# Predictions of a model fitted to DFT for materials that may not exist (not calculations)

## F4̄3m LiAlGe(110) covered by Fm3̄m MgO(100)
ML-r2SCAN+rVV10 with HSE06 band edges results
E_v(MgO) - E_v(LiAlGe): -3.83 eV

## Rh₅Ir (No. 189)
ML-r2SCAN+rVV10 results
formation enthalpy: 0.00 eV atom⁻¹

## crystalline YC deposited on Al₂O₃, with 2 O/nm² at the interface
ML-r2SCAN results
remark: a learned potential made the glass; this method failed a lab check
metal gate effective work function: 3.33 eV

## Zn(101̄0) contact to 1L-MoSi₂N₄
ML-r2SCAN+rVV10 with HSE06 band edges results
remark: this method failed a lab check
electron injection barrier: 0.55 eV

## Hf₁₃.₁In₁₂.₃Ga₁₂O₆₂.₆ glass
ML-r2SCAN+rVV10 results
remark: a learned potential made the glass
modulus of elasticity in tension: 121 GPa

## C5H13NO (P1)
ML-r2SCAN results
electron effective mass: 1.95 m₀

## LiY₂MgSn₂Bi₂ (No. 115)
ML-r2SCAN results
compression modulus: 52 GPa

## Ba₄Ca₈Sn₃S₁₅ (No. 79)
ML-r2SCAN results
remark: without LO-TO splitting
top zone-centre optical mode: 286 cm⁻¹

## silicon sesquioxide (No. 115), 300 K
ML-r2SCAN results
κ_L (isotopically pure): 28.2 W/(m·K)

## glassy CoZrB (atomic ratio Co:Zr:B = 94:1:5)
ML-r2SCAN results
remark: a learned potential made the glass
energy of formation: 0.09 eV atom⁻¹

## interface between Co(0001) and BaO-terminated BaSnO₃(001)
ML-r2SCAN+rVV10 results
remark: this method failed a lab check
work of separation: 0.87 J/m²

## P6₃mc ZnO(101̄0) covered by Fddd RuGa₂(111)
ML-r2SCAN+rVV10 with HSE06 band edges results
E_v(RuGa₂) - E_v(ZnO): 2.79 eV

## interface of MgSe with InP on InP(001)
ML-HSE06 with spin–orbit coupling results
remark: this method failed a lab check
E_v(MgSe) - E_v(InP): -1.34 eV

## sodium metasilicate (No. 122)
ML-r2SCAN results
hole effective mass: 7.9 m₀

## LaAg₃Ru₄O₁₂ (No. 7)
ML-PBEsol results
compression modulus: 197 GPa

## Ca₂Mg₆Ti₃Ir₆Rh (No. 65)
ML-r2SCAN results
plasma frequency ω_p: 2.94 eV

## interface of PbSnO₃ with KNbO₃ on K₀.₅Ag₀.₅NbO₃(001)
an ML model of a dielectric-dependent hybrid with spin–orbit coupling results
remark: this method failed a lab check
E_v(PbSnO₃) - E_v(KNbO₃): 0.43 eV

## Si₃C₄In (No. 215)
ML-PBEsol results
shear modulus μ: 115 GPa

## ErMnRh(101) surface (No. 74)
ML-r2SCAN results
specific surface energy: 1.73 J/m²

## BeAl₂Te₂Se₂ (No. 2), 300 K
ML-r2SCAN+rVV10 results
κ_L (isotopically pure): 9.9 W/(m·K)

## Ca₂Zr₃Ti₉Fe₃Co₇ (No. 156)
ML-r2SCAN results
estimated band gap E_g: 0.00 eV

## Cu(001) on ZnAl2O4(001) (spinel structure)
ML-r2SCAN+rVV10 results
remark: this method failed a lab check
work of separation: 0.96 J/m²

## P on amorphous HfO2
ML-r2SCAN results
remark: a learned potential made the glass; this method failed a lab check
metal gate effective work function: 4.02 eV

## crystalline Nb3TiN4 on amorphous HfSiO4 with 4.5 O/nm² between them
ML-r2SCAN results
remark: a learned potential made the glass; this method failed a lab check
metal gate effective work function: 5.33 eV